formula & symmetry & method & ε$_{2}$^inter(5 eV) \\
\hline
orthorhombic Hf$_{7}$Ti$_{7}$CoGe$_{15}$ & Pma2 & ML-r²SCAN & 13 \\
hexagonal HoPtIn & P$\bar{6}$2m & ML-r²SCAN & 7.9 \\
orthorhombic ThWNi$_{4}$ & Cmmm & ML-r²SCAN & 10 \\
hexagonal Cu$_{2}$TiSi & P6$_{3}$/mmc & ML-r²SCAN & 10 \\
Y3Cu4In2 & C2/m & ML-r²SCAN & 7.5 \\
orthorhombic PdAuAl & Pmmm & ML-r²SCAN & 5.8 \\
Ca2Ni3GaGe4 & P-4m2 & ML-r²SCAN & 9 \\
triclinic CaTi$_{8}$In$_{4}$Sn$_{2}$Ru$_{10}$ & P$\bar{1}$ & ML-r²SCAN & 10 \\
CaHPt2Zn2 & P-3m1 & ML-r²SCAN & 4.7 \\
rhombohedral Ca$_{2}$NiPd$_{3}$Sn$_{4}$ & R3m & ML-r²SCAN & 6.6 \\
tetragonal Ca$_{2}$Al$_{8}$Fe$_{4}$CoPt$_{3}$ & P$\bar{4}$m2 & ML-r²SCAN & 7.0 \\
Ca2Mn3Pd5 & P-4m2 & ML-r²SCAN & 5.3 \\
tetragonal LaRh$_{2}$GaGe & I4mm & ML-r²SCAN & 8.0 \\
Al$_{4}$AuIrLa$_{2}$ & Amm2 & ML-r²SCAN & 8.4 \\
tetragonal AgCu$_{2}$Se$_{2}$ & P$\bar{4}$2$_{1}$m & ML-r²SCAN & 8.2 \\
trigonal CaAsMg$_{2}$In$_{2}$ & P$\bar{3}$m1 & ML-r²SCAN & 4.5 \\
Ca2Mg3In4Ga & I4mm & ML-r²SCAN & 3.0 \\
tetragonal LiY$_{4}$Zn$_{3}$ & I4/mmm & ML-r²SCAN & 4.9 \\
tetragonal Nb$_{5}$NiGeB & P4/nmm & ML-r²SCAN & 12 \\
tetragonal Ti$_{3}$SbIr$_{2}$ & P4/mmm & ML-r²SCAN & 14 \\
rhombohedral AuSiTe$_{2}$ & R3m & ML-r2SCAN+rVV10 & 7.6 \\
orthorhombic YbScB$_{4}$Pt$_{4}$Rh & Pmn2$_{1}$ & ML-r²SCAN & 9 \\
tetragonal Ca$_{4}$Th$_{2}$Ni$_{8}$Ge$_{3}$ & I$\bar{4}$m2 & ML-r²SCAN & 6.5 \\
LiV4AlSn2 & I4/mcm & ML-r²SCAN & 9 \\
trigonal BaMg$_{2}$CrH$_{8}$ & P$\bar{3}$m1 & ML-r²SCAN & 2.9 \\
orthorhombic TeN$_{3}$ & Pmmn & ML-r²SCAN & 3.5 \\
orthorhombic Ba$_{3}$Cd$_{9}$In$_{2}$ & Immm & ML-r²SCAN & 3.2 \\
triclinic BaY$_{6}$HfCdAs$_{6}$ & P1 & ML-r2SCAN+rVV10 & 9 \\
tetragonal Pd$_{14}$AlSn & P4/mmm & ML-r²SCAN & 5.2 \\
Lu8Th3Re6Pd6 & P42/mmc & ML-r²SCAN & 9 \\
orthorhombic Ba$_{14}$Cu$_{7}$TePd$_{16}$ & Amm2 & ML-r²SCAN & 4.7 \\
cubic Sr$_{2}$CuHf & Fm$\bar{3}$m & ML-r²SCAN & 3.7 \\